Rough figures, taken from calculations and perturbed at random.

The approximate hybrid DFT (HSE06) number for the energy barrier for migration along [1 1 1] of As migration by the interstitial mechanism in Y3Al5O12 (Ia-3d, garnet, charge +3) is 0.8 eV.
Turning to diffusion of interstitial chlorine in zinc-blende GaP (-1 charge state), the approximate DFT (r2SCAN) migration barrier in all three dimensions amounts to 0.5 eV.
The migration barrier in all three dimensions obtained with approximate hybrid DFT (HSE06) for diffusion of interstitial nitrogen in cuprite Cu2O (+1 charge state, unpaired electrons: 2) is about 1.3 eV.
Modelling diffusion of interstitial gold in zircon-type O4SiZr (+1 charge state) with approximate hybrid DFT (HSE06), one finds that the energy barrier for migration along [0 0 1] is about 0.43 eV.
Applied to diffusion of interstitial tin in zinc-blende AsGa (neutral) (remark: The lowest form's or the saddle's largest moves, in the smaller cell and then in HSE06, add up to over 0.8 Å, so HSE06's value is less sure), approximate DFT (r2SCAN) gives the migration barrier in all three dimensions as about 1.13 eV.
The approximate hybrid DFT (HSE06) migration barrier in all three dimensions for diffusion of interstitial helium in zinc-blende InP (neutral) is about 0.20 eV.
Applied to diffusion of interstitial cobalt in cuprite Cu2O (+1 charge state, unpaired electrons: 2) (remark: The search reached its limit of time before it had tried every likely hop, so a lower path is likelier than usual), approximate DFT (r2SCAN) gives the migration barrier in all three dimensions as about 1.12 eV.
This section concerns Au migration by the interstitial mechanism in TiO2 (P42/mnm, rutile, charge +3) (remark: The test that the top is a first-order saddle didn't settle), whose energy barrier for migration along [0 0 1] in approximate DFT (r2SCAN) is 0.60 eV.
The approximate hybrid DFT (HSE06) prediction for the migration barrier in all three dimensions of diffusion of interstitial hydrogen in corundum Al2O3 (+1 charge state) is 1.18 eV.
With the approximate DFT (r2SCAN) functional, the migration barrier in all three dimensions for the zinc–vacancy pair moving on the tantalum sublattice in rock-salt CTa (remark: The lowest form has the vacancy as far from the guest as the definition allows, so they may repel, and be kept together only by the definition) works out to about 4.58 eV.
Applied to Pt migration by the interstitial mechanism in ZnTe (F-43m, zinc-blende, charge 0), approximate DFT (r2SCAN) gives the migration barrier in all three dimensions as 1.0 eV.
We report the approximate DFT (r2SCAN) migration barrier in all three dimensions for diffusion of interstitial germanium in diamond-cubic C (neutral, unpaired electrons: 2) (remark: If the spin changes on the way, to 0 unpaired electrons, the barrier in r2SCAN could be as low as 7.22 eV, or lower if opposite spins part; If the spin changes on the way, to 0 unpaired electrons, the barrier in HSE06 could be as low as 7.20 eV, or lower if opposite spins part) as 7.45 eV.
We report the approximate hybrid DFT (HSE06) migration barrier in all three dimensions for diffusion of interstitial beryllium in diamond-cubic Si (+2 charge state) (remark: The lowest form's or the saddle's largest moves, in the smaller cell and then in HSE06, add up to over 0.8 Å, so HSE06's value is less sure) as 0.02 eV.
Here the migration energy barrier Em parallel to the (0 0 1) plane for the zinc–vacancy pair moving on the gallium sublattice in wurtzite GaN (-4 charge state) (remark: The guest and the vacancy have formal charges of one sign, so they may repel, and be kept together only by the definition) is given by approximate hybrid DFT (HSE06) as 2.15 eV.
Note on As migration by the interstitial mechanism in TiO2 (P42/mnm, rutile, charge +5) (remark: The test that the top is a first-order saddle didn't settle): energy barrier for migration along [0 0 1] with approximate hybrid DFT (HSE06) is 0.6 eV.
